Machine-learning estimates, not calculations

crystal & theory & remark & work per unit area to separate the interface into two free surfaces [J/m^2] \\
\hline
HfIr$_{3}$(100) on a Bi$_{2}$SiO$_{5}$(100) substrate & estimated r²SCAN+rVV10 & this method failed a lab check: work of separation & 3.3 \\
Hf$_{5}$Si$_{3}$(10-10) on a NdPt$_{2}$(110) substrate & estimated r²SCAN+rVV10 & - & 4.17 \\